Approximate values: calculated results with some random noise added.

For Pm-3m TiRu(100) on F-43m InSb(100) (remark: this method failed a lab check: a barrier's change between two metals on one substrate), approximate r2SCAN+rVV10 with HSE06 band edges gives the p-type barrier height as -0.20 eV.
With approximate HSE06, the metastable charge-state transition level (+3/+2) under the CBM for the Be_{Ga}-C_{O} associate in β-Ga₂O₃ is 0.96 eV.
For the Cl_{S}-F_{S} associate in molybdenite (MoS₂) (P6₃/mmc), the approximate HSE06 charge-state transition level (0/-1) under the CBM is 0.16 eV.
The entry for Cl on S's site next to a vacancy of S in zinc-blende ZnS (F-43m) records the approximate HSE06 metastable charge-state transition level (+2/+1) under the CBM as 2.79 eV.
Within approximate PBE0, the charge-state transition level (0/-1) referenced to the VBM for C on N's site next to Mg on Al's site in wurtzite AlN (P63mc) comes to 2.27 eV.
With approximate r2SCAN, the segregation energy from bulk GaN for Be_Ga or Be_In at the In₀.₂₅Ga₀.₇₅N/GaN(0001) interface (2D concentration of 0.95×10¹⁴ atoms per cm²) is about -0.20 eV.
The approximate r2SCAN result for the lowest total energy found for defects 4.57 Å apart minus that of the nearest pair in the -1 charge state of the Na_{Zn}-S_{O} associate in wurtzite ZnO is -0.2 eV.
In the case of the B_{Mg}-V_{O} associate in cubic MgO (Fm-3m) (remark: B_Mg–v_O can rearrange into a lower defect), the E_bind for neutral pair from neutral constituents (positive = bound) from approximate HSE06 is about 0.73 eV.
The predicted conduction-band offset (Cu₂SnS₃ minus HgCdTe₂) for a Cu₂SnS₃(010) (Cc)/HgCdTe₂(100) (P-4m2) [zincblende (110)] heterostructure, using approximate r2SCAN+rVV10 with HSE06 band edges, is about -0.2 eV.
Within approximate r2SCAN, the E_bind for (Ca_{Al}–Hᵢ)⁰ from Ca_{Al}⁻¹ + Hᵢ⁺¹ (positive = bound) for the Ca_{Al}-Hᵢ associate in wurtzite AlN comes to 1.4 eV.
In approximate HSE06, the metastable charge-state transition level (+2/+1) under the CBM associated with the O_{As}-Si_{Ga} associate in ZB GaAs is 0.55 eV.
For Nb dissolved in Ni at 900 K, the segregation energy at the most favorable site expected from approximate r2SCAN is about -0.8 eV.
For the migration barrier within the (0 0 1) plane of Ag interstitial migration in hexagonal La₂O₃ (q=+1), approximate HSE06 yields 0.5 eV.
The approximate r2SCAN with HSE06 band edges prediction for the n-type barrier height of the HfRh₃/3C-SiC(100) metal-semiconductor junction (remark: this method failed its lab check) is about 1.00 eV.
Result for a BaTiO₃(100) (Amm2)/WSe₂(0001) (P6₃/mmc) heterostructure, approximate r2SCAN+rVV10 with HSE06 band edges level, valence-band offset (BaTiO₃ minus WSe₂): -0.3 eV.
The segregation energy from bulk In₀.₅Al₀.₅As for C replacing As at the interface between In₀.₅Al₀.₅As and the In₀.₅Ga₀.₅As(001) substrate (2D concentration of 1.44×10¹⁴ atoms per cm²), according to approximate r2SCAN, is -0.04 eV.
For Ta migration by the vacancy mechanism in Nb (Im-3m, bcc, on Nb's site, paired with a vacancy of Nb), we find the approximate r2SCAN energy of vacancy formation to be 2.77 eV.
Applied to a film of Th(110) (Fm-3m) on AgAlS₂(101) (I-42d) (remark: this method failed a lab check: a barrier's change between two metals on one substrate), approximate r2SCAN+rVV10 with HSE06 band edges gives the p-type barrier height as about 2.4 eV.
